Estimated by a model fitted to DFT

surrogate r2SCAN+rVV10 gives Ag<sub>2</sub>F(01-11) on TiB<sub>2</sub>(10-12) a work of separation of 3.2 J/m². surrogate r2SCAN+rVV10 gives P42/mnm GeO2(100) on C2/m In2Si2O7(110) a work of separation of 0.41 J/m². surrogate r2SCAN+rVV10 predicts that Mo<sub>2</sub>C(111) on Mo(110) has a work of separation of 4.83 J/m². surrogate r2SCAN+rVV10 gives BaNb<sub>4</sub>O<sub>6</sub>(100) on GaAs(110) (remark: this method failed a lab check: work of separation) a work of separation of 1.36 J/m². surrogate r2SCAN+rVV10 predicts that NiGe(101) on Tc(10-10) has a work of separation of 3.94 J/m². surrogate r2SCAN+rVV10 predicts that TiGe<sub>2</sub>(010) on PtCoO<sub>2</sub>(0001) has a work of separation of 5.24 J/m². surrogate r2SCAN+rVV10 gives TiAl<sub>3</sub>(001) on YGe<sub>3</sub>(021) a work of separation of 2.66 J/m². surrogate r2SCAN+rVV10 predicts that Al(110) on Fe(110) has a work of separation of 3.63 J/m². surrogate r2SCAN+rVV10 predicts that P-3m1 Tm2O2S(0001) on I41/amd TbVO4(100) has a work of separation of 1.03 J/m². surrogate r2SCAN+rVV10 predicts that Fm-3m Au(110) on Pm-3m ScAl3(111) has a work of separation of 2.91 J/m². surrogate r2SCAN+rVV10 predicts that MoP(10-10) on BaF<sub>2</sub>(110) (remark: this method failed a lab check: work of separation) has a work of separation of 0.36 J/m². surrogate r2SCAN+rVV10 gives Nb<sub>3</sub>B<sub>2</sub>(100) on NiSb(10-10) a work of separation of 3.14 J/m².